Properties predicted by machine learning for known or invented materials (not simulated directly)

an ML model of the study of a defect (r²SCAN+rVV10, against HSE06's band edges, with one trapped carrier's self-interaction removed) predicts that selenium-site nitrogen in Zn₂CdSe₃ in Cc (remark: further charges may be stable) has a defect's formation energy in mid-gap, under the growth that favours it of 2.2 eV. an ML model of the study of a defect (r²SCAN+rVV10, against HSE06's band edges) gives tin-site nickel in ordered MgSnAs₀.₅P₁.₅ in C2 (remark: further charges may be stable) a defect's formation energy in mid-gap, under the growth that favours it of 2.7 eV. ML-r²SCAN with HSE06 band edges predicts that a sodium vacancy defect in Ta₃Na₁₂TeS₁₆ in F4̄3m (in the growth that favours it most) (remark: further charges may be stable) has a formation energy with Fermi level in mid gap of 0.6 eV. ML-r²SCAN with HSE06 band edges predicts that strontium-site lanthanum in Cu₂SrO₂ in I4₁/amd (in the growth that favours it most) (remark: further charges may be stable) has a formation energy with Fermi level in mid gap of 1.1 eV. an ML model of the study of a defect (r²SCAN, against HSE06's band edges) predicts that V on Na's site in NaB3 in P4/mbm (remark: further charges may be stable) has a defect's formation energy in mid-gap, under the growth that favours it of 3.4 eV. an ML model of the study of a defect (r²SCAN, against HSE06's band edges) gives silicon-site aluminum in Ag₆SiO₈Mo in I4₁/amd (remark: further charges may be stable) a defect's formation energy in mid-gap, under the growth that favours it of 0.9 eV. ML-r²SCAN with HSE06 band edges gives zinc-site chromium in ZnK₆Cl₈ in P3̄m1 (in the growth that favours it most) (remark: further charges may be stable) a formation energy with Fermi level in mid gap of 0.0 eV. ML-r²SCAN+rVV10 with HSE06 band edges gives phosphorus-site germanium in CdBeSi₂P₄ in I4̄ (in the growth that favours it most) (remark: further charges may be stable) a formation energy with Fermi level in mid gap of 1.1 eV.